Surrogate-model predictions for possibly hypothetical materials (not simulated directly).

Compound & Space group & System & Theory & Remark & Result \\
\hline
orthorhombic V2W2O11 & Pbam, orthorhombic & temp. 300 K & ML-r²SCAN & - & lattice thermal conductivity in 100 nm grains 2.95 W/(m K) \\
Mg3P2 & Ia-3 & Pt on Mg's site, in the growth that favours it most & ML-r2SCAN with HSE06 band edges & further charges may be stable & formation energy with Fermi level at valence band top (charge -1) 3.93 eV \\
orthorhombic MgZnBeS3 & Pca2_1, orthorhombic & - & ML-r2SCAN+rVV10 & - & isochoric specific heat at 298 K 0.648 J/(g K) \\
CsHoS2 & R-3m & - & ML-r²SCAN & - & mean longitudinal polar phonon 32.7 meV \\
orthorhombic KCuPaSe3 & Cmcm, orthorhombic & - & ML-r2SCAN+rVV10 & - & predicted least direct gap 0.68 eV \\
trigonal Mg7In2 & P-31m, trigonal & - & ML-r²SCAN & - & cohesive energy with spin-orbit coupling 1.88 eV/atom \\
hexagonal Ca8Ti8Mn7Pt & P-6m2, hexagonal & - & ML-r²SCAN & - & universal anisotropy index 0.31 \\
NiPt3O6 & Cmmm & - & ML-r2SCAN+U and PBEsol+U & - & ionic permittivity 3.62 \\
rhombohedral CdIn4Sb4Se & R3m, rhombohedral & - & ML-r2SCAN+rVV10 & - & Young's modulus 54 GPa \\
rhombohedral Sc18NbCd15Fe4Rh & R-3m, rhombohedral & - & ML-r²SCAN & - & absorption of a small sphere in water (700 to 1350 nm) 6.48 μm²/μm³ \\
Cs3KRe2N6 & Cmc21 & - & ML-r2SCAN + spin-orbit coupling & - & valence spin splitting 0.16 meV \\
La3CdFe3Ni2Te3O22 & Pmmn & - & ML-r²SCAN & - & Curie Weiss temperature -265 K \\
monoclinic Ni8Rh2Au3 & C2/m, monoclinic & - & ML-r²SCAN & - & magnetisation 0.551 T \\
C14H10NiF2O5 & Cmcm & - & ML-r2SCAN+rVV10 & - & hole density of states mass 9.0 m_e \\
monoclinic Ti5Al2Ga2Fe5Ge2 & P2/c, monoclinic & - & ML-r²SCAN & - & size of the spin polarisation at Fermi level 0.4 % \\
Sn2Nb2O7 & Cmc21 & - & ML-r2SCAN+rVV10 & - & net moment 0.000 μB per atom \\